formula & symmetry & method & result \\
\hline
Zr15GeO32 & I-42m & ML-r2SCAN and HSE06 & clamped-ion dielectric permittivity ε(∞) 4.61 \\
AgGaSe3Zn & #8 & ML-r2SCAN & ion-clamped dielectric constant (r²SCAN) 7.49 \\
As6O25Si5 & #148 & ML-HSE06 & clamped-ion dielectric permittivity ε(∞) 2.67 \\
tantalum dioxyfluoride & #74 & ML-HSE06 & clamped-ion dielectric permittivity ε(∞) 3.72 \\
lithium aluminum telluride & #36 & ML-r2SCAN & clamped-ion dielectric permittivity ε(∞) 5.57 \\
BaBi2O15Sc2Ti4 & #1 & ML-HSE06 & clamped-ion dielectric permittivity ε(∞) 5.04 \\
CsSbSe2 & #15 & ML-r2SCAN & clamped-ion dielectric permittivity ε(∞) 5.34 \\
BaTi2O5 & C2/m & ML-r2SCAN & clamped-ion dielectric permittivity ε(∞) 5.04 \\
BiLiS2 & #152 & ML-r2SCAN & ion-clamped dielectric constant (r²SCAN) 8.7 \\
GdO3Y & #15 & ML-HSE06 & clamped-ion dielectric permittivity ε(∞) 3.64 \\
Al4InLa8Lu3O24 & #14 & ML-r2SCAN & clamped-ion dielectric permittivity ε(∞) 4.33 \\
C2GdKO6 & #26 & ML-r2SCAN & ion-clamped dielectric constant (r²SCAN) 2.75 \\
In2Mn2O7 & #141 & ML-HSE06 & clamped-ion dielectric permittivity ε(∞) 6.32 \\
FFe3O14Zn11 & #2 & ML-r2SCAN+U and HSE06 & clamped-ion dielectric permittivity ε(∞) 4.07 \\
NbNi2ScSn2 & #122 & ML-r2SCAN & ion-clamped dielectric constant (r²SCAN) 21.9 \\
AtFr3O6Rb2 & #193 & ML-r2SCANh & clamped-ion dielectric permittivity ε(∞) 3.15 \\
Ba3MgO9V2 & #5 & ML-r2SCAN & ion-clamped dielectric constant (r²SCAN) 4.14 \\
GaLiMgP2 & #82 & ML-r2SCAN & ion-clamped dielectric constant (r²SCAN) 7.71 \\
FrGa5Ti5O18 & R3 & ML-PBEsol & clamped-ion dielectric permittivity ε(∞) 4.60 \\
Ba3AlSe4Cl & R3c & ML-r2SCAN and r2SCAN+rVV10 & clamped-ion dielectric permittivity ε(∞) 4.69 \\
CuF2 & P212121 & ML-HSE06 & clamped-ion dielectric permittivity ε(∞) 2.54 \\
O8Rb3TmV2 & #164 & ML-HSE06 & clamped-ion dielectric permittivity ε(∞) 3.04 \\
Ag2LiS4U & #10 & ML-r2SCAN & ion-clamped dielectric constant (r²SCAN) 9.9 \\
HfO6Pd2 & #31 & ML-r2SCAN & ion-clamped dielectric constant (r²SCAN) 10.2 \\